Surrogate-model predictions

Formula  Functional  Remark  Work of separation [J/m²]
NiAl (110)/NiSi2 (111)  ML-r2SCAN+rVV10  this method has passed no lab check, and failed one on pairs that react  2.47
rhombohedral AlF3 (01-12)/orthorhombic SrSnO3 (001) stack  ML-r2SCAN+rVV10  -  1.63